Machine-learning estimates, not calculations

formula & system & functional & remark & result \\
\hline
gallium(III) nitride & silicon-titanium pair (Si_{N}–Ti_{Ga}) & surrogate hybrid DFT (HSE06) & shallow levels aren't counted & E(0/+) - E_VBM 0.95 eV \\
4H-silicon carbide & beryllium-copper pair (Be_{i}–Cu_{i}) & ML-hybrid DFT (HSE06) & shallow levels aren't counted & E(+/3+) - E_VBM 1.22 eV \\
monoclinic zirconium dioxide & pair made of zinc substituting for zirconium and vanadium at an interstitial site & surrogate hybrid DFT (HSE06) & shallow levels aren't counted & E(0/+) - E_VBM 2.94 eV \\